Estimated by a model fitted to DFT

{"formula": "SiC", "sg": "P63mc", "case": "P migration by the interstitial mechanism, 4H, charge +1", "xc": "ML-r2SCAN", "migration barrier [eV]": 1.73}
{"formula": "monoclinic hafnia", "sg": "P2_1/c", "case": "O monovacancy complexed with an interstitial N atom", "xc": "ML-predicted HSE06", "remark": "shallow levels aren't counted", "E(-/3-) - E_VBM [eV]": 5.23}